Output of a DFT surrogate for real and hypothetical materials:

With ML-r2SCAN with HSE06 band edges, we obtain for Li at the Be position (Li_Be) in BeSe (No. 216) (remark: further charges may be stable) a transition level above valence band (0/-1) of 0.49 eV.
Calculations on B at the Si position (B_Si) in ZnSiP2 (No. 122) with ML-r2SCAN with HSE06 band edges (remark: further charges may be stable) yield a transition level above valence band (0/-1) of 0.05 eV.
Calculations on Be at the B position (Be_B) in Ba2Ca(BO3)2 (No. 12) with ML-hybrid DFT (HSE06) (remark: further charges may be stable) yield a transition level above valence band (0/-1) of 1.01 eV.
Calculations on N on the Al site (N_Al) in AlNO2 (No. 166) with ML-hybrid DFT (HSE06) (remark: further charges may be stable) yield a transition level above valence band (0/-1) of 3.24 eV.
With ML-hybrid DFT (HSE06), we obtain for C at the P position (C_P) in K4CdIn2AsP3 (No. 11) (remark: further charges may be stable) a transition level above valence band (0/-1) of 0.62 eV.
Calculations on a Ta vacancy defect (Vac_Ta) in Dy2Ta6Pd3S9 (No. 9) with ML-hybrid DFT (HSE06) (remark: further charges may be stable; 4f levels left out) yield a transition level above valence band (0/-1) of 0.45 eV.
With ML-hybrid DFT (HSE06), we obtain for S on F's site in K3Zn2F7 (I4/mmm) (remark: further charges may be stable) a transition level above valence band (0/-1) of 3.21 eV.
Calculations on a Cd vacancy defect (Vac_Cd) in Ag2CdSiTe2S2 (No. 42) with ML-hybrid DFT (HSE06) (remark: further charges may be stable) yield a transition level above valence band (0/-1) of 0.09 eV.
Calculations on a ruthenium-on-erbium substitution in TbErAg2Se4 (#35) with ML-hybrid DFT (HSE06) (remark: further charges may be stable; 4f levels left out) yield a transition level above valence band (0/-1) of 0.65 eV.
Calculations on N at the S position (N_S) in CuGaS2 (No. 122) with ML-hybrid DFT (HSE06) (remark: further charges may be stable) yield a transition level above valence band (0/-1) of 0.47 eV.
Calculations on Np on the O site (Np_O) in NaNp4O12 (No. 71) with ML-r2SCAN with HSE06 band edges (remark: further charges may be stable) yield a transition level above valence band (0/-1) of 2.16 eV.
Calculations on P vacancy in Sr3Ga2P4 (Pnnm) with ML-DD-RSH-CAM (remark: further charges may be stable) yield a transition level above valence band (0/-1) of 1.07 eV.